Estimated by a model fitted to DFT

Er(0001) covered by CoSi(100) was studied in ML-predicted r2SCAN+rVV10, where its work of separation (WoS) equals 3.8 J m⁻². Os(0001) on Ta3N5(110) (pseudobrookite structure) was studied in ML-predicted r2SCAN+rVV10 (remark: this method failed its lab check), where its interfacial cleavage energy equals 2.18 J m⁻². P6/mmm ThNi2(10-10) on P4/mmm Ba2Nb5O9(001) was studied in ML-predicted r2SCAN+rVV10, where its work of separation (WoS) equals 1.82 J m⁻². LaCd(100) covered by TiSb2(101) was studied in ML-predicted r2SCAN+rVV10, where its work of separation (WoS) equals 2.22 J m⁻². Im-3m Na(110) on R-3m NaInSe2(10-14) was studied in ML-predicted r2SCAN+rVV10 (remark: this method failed a lab check: work of separation), where its work of separation (WoS) equals 0.77 J m⁻². Within ML-predicted r2SCAN+rVV10, YB4(100) covered by Nb(111) is found to have a work of separation (WoS) of 3.05 J m⁻². Within ML-predicted r2SCAN+rVV10, Bi2SiO5(110) covered by Os(10-10) (remark: this method failed a lab check: work of separation) is found to have a work of separation (WoS) of 1.89 J m⁻². HfRu(110) covered by YCo5(10-10) was studied in ML-predicted r2SCAN+rVV10, where its work of separation (WoS) equals 4.33 J m⁻². Y5Si3(0001) covered by V2AlC(0001) was studied in ML-predicted r2SCAN+rVV10, where its work of separation (WoS) equals 3.54 J m⁻². Bi2Ti4O11(100) covered by TbMg(100) was studied in ML-predicted r2SCAN+rVV10 (remark: this method failed a lab check: work of separation), where its work of separation (WoS) equals 2.96 J m⁻². Ba(110) in contact with LiYF4(101) (scheelite type) was studied in ML-predicted r2SCAN+rVV10 (remark: this method failed a lab check: a work of adhesion's change between two substrates), where its interfacial cleavage energy equals 0.52 J m⁻². Within ML-predicted r2SCAN+rVV10, HgCdTe2(001) [zincblende (100)] covered by PtSe2(0001) (remark: this method failed a lab check: work of separation) is found to have a work of separation (WoS) of 0.29 J m⁻².